Estimated by a model fitted to DFT

Compound; Symmetry; Case; Functional; Result
AlAs; F-43m; Au migration by the interstitial mechanism, zinc-blende, charge +1; ML-estimated r2SCAN; rate-limiting migration barrier 0.43 eV
HfO2; -; N interstitial carrying total charge +1, polar orthorhombic; ML-r2SCAN; migration barrier 1.25 eV
rutile TiO2; -; P_Ti with a neighbouring V_Ti carrying total charge -3; ML-predicted HSE06; kinetic barrier to long-range diffusion 2.01 eV
SiC; P63mc; +2 state of Ba(C) diffusing via V(C), 4H; ML-r2SCAN; diffusion barrier 4.92 eV
ZrO2; P42/nmc; +3 state of interstitially diffusing Au, tetragonal; ML-r2SCAN; energy barrier for diffusion (excluding formation) 2.27 eV